MgTi2Pd8 in No. 12
functional: ML-DFT-r2SCAN
real part of the dielectric function at 633 nm: 2.3

Ti5Au4Sn in No. 123
functional: ML-DFT-r2SCAN
real part of the dielectric function at 633 nm: -0.6